1L-SnO/CuZn(110); ML-r2SCAN+rVV10 with HSE06 band edges (remark: this method failed a lab check); n-type Schottky barrier: 1.44 eV
ThBaS$_4$(001) surface (P2$_1$, monoclinic); ML-r2SCAN+rVV10; surface formation energy: 0.56 J m-2
1L-PdS$_2$/ZrTe$_2$; ML-r2SCAN+rVV10; ideal work of separation (unrelaxed): 0.26 J m-2
YRh$_2$ contact on Si(100), with S segregated at the interface; ML-r2SCAN; specific interfacial energy: -0.72 J m-2
ZnAu$_6$Y$_2$ (P$\bar{3}$m1, trigonal); ML-r2SCAN; predicted energy gap: 0.00 eV
ordered GeSe$_{0.75}$S$_{0.25}$ (R$\bar{3}$m, rhombohedral), temperature: 300; ML-r2SCAN+rVV10; mean κ$_{lat}$ at 300 K with no phonon–isotope scattering (r2SCAN phonon BTE): 4.8 W m-1 K-1
BaSr$_3$Ge$_4$PWO$_{17}$ (P$\bar{6}$m2, hexagonal); ML-HSE06; predicted energy gap: 1.59 eV
MnRhGe (R-3m), (10-14) surface; ML-BEEF-vdW, on RPBE's structures; H adsorption energy (BEEF-vdW): -0.27 eV
Sr$_4$Rh$_3$La (Pm$\bar{3}$n, cubic); ML-r2SCAN, quasi-harmonic to first order; mean linear thermal expansion coefficient at 300 K from r2SCAN: 14.0 ppm/K
Cs4Ni3F10 (Cmce), (001) surface; ML-r2SCAN; surface formation energy: 0.27 J m-2
Sn$_2$Au$_3$Si$_3$P$_6$ (P4mm, tetragonal); ML-r2SCAN; shear modulus of elasticity: 42.4 GPa
Mn$_7$Li$_5$O$_{16}$ (Pnnm, orthorhombic); ML-r2SCAN+U; m$_h$: 9.1 m0
Ga–P–Te–Se glass (16 at.% Ga, 17 at.% P, 60 at.% Te and 7 at.% Se); ML-r2SCAN with HSE06's shift (remark: a learned potential made the glass; this method failed a lab check); predicted band gap energy by the Tauc method: 0.67 eV
Mg13Se7S6 (R-3), S on Mg's site, in the growth that favours it most; ML-r2SCAN+rVV10 with HSE06 band edges (remark: further charges may be stable); defect formation energy at mid-gap: 2.19 eV
film of Na(110) on Ta$_2$Si(101); ML-r2SCAN+rVV10 (remark: this method failed a lab check); work of separation (WoS): 1.36 J m-2
NiSc/a-ZrO$_2$; ML-r2SCAN (remark: a learned potential made the glass); work of separation W$_{sep}$ without relaxation: 3.89 J m-2
TeLaO$_x$ glass (Te:La = 85:15); ML-r2SCAN (remark: a learned potential made the glass); dielectric constant κ (static): 21.0
FeCrIrO6 (P-31c); ML-r2SCAN+U (remark: without LO-TO splitting); ω$_{max}$(Γ): 690 cm-1
FeCr2F (Fd-3m); ML-r2SCAN+rVV10; predicted energy gap: 0.00 eV
Sr2BiAlO5 (Pc); ML-r2SCAN; m$_h$: 3.18 m0
In$_{0.9375}$Al$_{0.0625}$As$_{0.875}$Sb$_{0.125}$/Al$_{0.625}$Ga$_{0.375}$As$_{0.4375}$Sb$_{0.5625}$ heterojunction on GaAs$_{0.1875}$Sb$_{0.8125}$(001); ML-HSE06 + SOC (remark: this method failed a lab check); valence-band offset (In$_{0.9375}$Al$_{0.0625}$As$_{0.875}$Sb$_{0.125}$ minus Al$_{0.625}$Ga$_{0.375}$As$_{0.4375}$Sb$_{0.5625}$): -0.01 eV
La4SnBi2Te (I-4m2), (001) surface; ML-r2SCAN+rVV10; surface formation energy: 0.66 J m-2
calcium metaplumbate (P6$_3$/mmc, hexagonal); ML-DD-r2SCANH; predicted energy gap: 2.83 eV
C$_{26}$H$_{26}$F$_6$Br$_8$O$_6$Si (P$\bar{1}$, triclinic); ML-r2SCAN+rVV10; predicted energy gap: 3.43 eV